Formula & Functional & Unrelaxed work of separation [J/m²] \\
\hline
ML ZrS$_2$ contacted by RuAl(110) & ML-r²SCAN+rVV10 & 1.99 \\
ML PtS$_2$ contacted by Au(100) & ML-r²SCAN+rVV10 & 0.85 \\
ML ZrSe$_2$ contacted by Co(10$\bar{1}$0) & ML-r²SCAN+rVV10 & 1.30 \\
ML h-BN contacted by Hf(10$\bar{1}$0) & ML-r²SCAN+rVV10 & 1.31 \\
ML BiOCl contacted by AuAl$_2$(111) & ML-r²SCAN+rVV10 & 0.35 \\
ML WSe$_2$ contacted by V(110) & ML-r²SCAN+rVV10 & 1.48 \\
ML PtTe$_2$ contacted by IrTe$_2$ & ML-r²SCAN+rVV10 & 0.53 \\
ML WSi$_2$N$_4$ contacted by Rh(110) & ML-r²SCAN+rVV10 & 0.83 \\
ML Sb$_2$Te$_3$ contacted by IrO$_2$(110) & ML-r²SCAN+rVV10 & 1.44 \\
monolayer PtS2 on ZrSiSe & ML-r²SCAN+rVV10 & 0.28 \\
monolayer GaTe on W(111) & ML-r²SCAN+rVV10 & 3.29 \\
ML ZrS$_2$ contacted by HfTe$_2$ & ML-r²SCAN+rVV10 & 0.23 \\
ML MoSi$_2$N$_4$ contacted by Ga(010) & ML-r²SCAN+rVV10 & 0.25 \\
ML SnO contacted by Ti$_3$C$_2$Cl$_2$ & ML-r²SCAN+rVV10 & 0.19 \\
monolayer MoSSe (S side down) on MoSi2(110) & ML-r²SCAN+rVV10 & 1.01 \\
ML α-In$_2$Se$_3$ (octahedral In down) contacted by ZrSiS & ML-r²SCAN+rVV10 & 0.33 \\
ML GeSe contacted by Rh(111) & ML-r²SCAN+rVV10 & 2.42 \\
ML PtTe$_2$ contacted by Os(10$\bar{1}$0) & ML-r²SCAN+rVV10 & 2.29 \\
monolayer SnS on Ti3C2Cl2 & ML-r²SCAN+rVV10 & 0.25 \\
ML h-BN contacted by ZrN(100) & ML-r²SCAN+rVV10 & 0.47 \\
monolayer GaSe on PdTe2 & ML-r²SCAN+rVV10 & 0.25 \\
monolayer MoS2 on RhTe2 & ML-r²SCAN+rVV10 & 0.31 \\
monolayer WSSe (S side down) on Ca2N & ML-r²SCAN+rVV10 & 1.66 \\
monolayer antimonene on Td-WTe2 & ML-r²SCAN+rVV10 & 0.23 \\
ML MoTe$_2$ contacted by VTe$_2$ & ML-r²SCAN+rVV10 & 0.31 \\
monolayer SnS2 on Pd(100) & ML-r²SCAN+rVV10 & 2.22 \\
ML WSe$_2$ contacted by Cr(110) & ML-r²SCAN+rVV10 & 1.42 \\
monolayer TiS3 on Os(0001) & ML-r²SCAN+rVV10 & 2.99 \\
ML ZrNCl contacted by Ti(10$\bar{1}$0) & ML-r²SCAN+rVV10 & 1.37 \\
ML GaSe contacted by Ir(100) & ML-r²SCAN+rVV10 & 1.24 \\
monolayer PtS2 on Pd(111) & ML-r²SCAN+rVV10 & 1.75 \\
ML SnS contacted by Re(0001) & ML-r²SCAN+rVV10 & 2.66 \\